CsLaSbPtClO₁₀ [Pmn2₁, orthorhombic] by ML-r²SCAN shifted to the HSE06 gap -> refractive index along the c axis at 589 nm 1.93
ZnSn(BO₃)₂ [R3̄, rhombohedral] by ML-r²SCAN shifted to the HSE06 gap -> refractive index along the c axis at 589 nm 1.76
NaCuZrTe3 [Pnma] by ML-r²SCAN+rVV10 shifted to the HSE06 gap -> refractive index along the c axis at 589 nm 3.73
Na₂NiF₄ [Cmmm, orthorhombic] by ML-r²SCAN shifted to the HSE06 gap -> refractive index along the c axis at 589 nm 1.42
Ba₂Sr₂BiSbO [I4mm, tetragonal] by ML-r²SCAN+rVV10 shifted to the HSE06 gap -> refractive index along the c axis at 589 nm 3.22
Sr₃TiBi₂O₉ [P1̄, triclinic] by ML-r²SCAN shifted to the HSE06 gap -> refractive index along the c axis at 589 nm 2.79
Ba₂ZnSn₃S₃O₅ [Amm2, orthorhombic] by ML-r²SCAN+rVV10 shifted to the HSE06 gap -> refractive index along the c axis at 589 nm 2.27
HgRaTe₂ [Pna2₁, orthorhombic] by ML-r²SCAN shifted to the HSE06 gap + spin-orbit coupling -> refractive index along the c axis at 589 nm 3.36
Tl₂CdSnBr₆ [R3, rhombohedral] by ML-r²SCAN+rVV10 shifted to the HSE06 gap -> refractive index along the c axis at 589 nm 2.37
KMnTiCl₆ [C2/c, monoclinic] by ML-r²SCAN+U+rVV10 shifted to the HSE06 gap -> refractive index along the c axis at 589 nm 1.74
K₂BaZn₂H₈ [R3̄m, rhombohedral] by ML-r²SCAN shifted to the HSE06 gap -> refractive index along the c axis at 589 nm 1.85
NaMnO2 [P63/mmc] by ML-r²SCAN shifted to the HSE06 gap -> refractive index along the c axis at 589 nm 1.90